Surrogate-model predictions

ferroelectric orthorhombic hafnium oxide, complex of an arsenic-on-oxygen substitution and a phosphorus-on-hafnium substitution by ML-estimated HSE06 hybrid DFT => binding energy Eb for Fermi level at the host's own trapped hole's level (positive = bound) 0.01 eV
3C-SiC in F-43m, In on Si's site next to Te on Si's site by ML-estimated HSE06 hybrid DFT => binding energy Eb for neutral pair from neutral constituents (positive = bound) 2.7 eV
Al2O3 in R-3c, Mo migration by the interstitial mechanism, corundum, charge +1 by estimated HSE06 hybrid DFT => migration barrier 2.99 eV
monoclinic zirconia in P2_1/c, complex of a potassium-on-zirconium substitution and a scandium-on-zirconium substitution by ML-HSE06 hybrid DFT (remark: shallow levels aren't counted) => (2−/4−) CTL above the VBM 2.18 eV